ML estimates for materials that may not exist.

1. rhombohedral OSSn2 (#160): ML-r2SCAN+rVV10 incompressibility 29.2 GPa
2. HgTe2O5 (Pbcn): ML-r2SCAN incompressibility 40.9 GPa
3. hexagonal ordered V2Sn0.5Si0.5C (#187): ML-r2SCAN incompressibility 183 GPa
4. rhombohedral Fe4Ge3Ti (#146): ML-r2SCAN+rVV10 incompressibility 136 GPa
5. tetragonal Co5Pt6Si (#123): ML-r2SCAN incompressibility 231 GPa
6. tetragonal K2MgS4Sn (#82): ML-r2SCAN incompressibility 25.4 GPa
7. tetragonal PdPt9Sb2 (#123): ML-r2SCAN incompressibility 222 GPa
8. hexagonal InIrTh (#189): ML-r2SCAN incompressibility 132 GPa